Ba3B8Ir2SO18 (space group Pnnm) | ML-r2SCAN+rVV10 | modulus of rigidity 52 GPa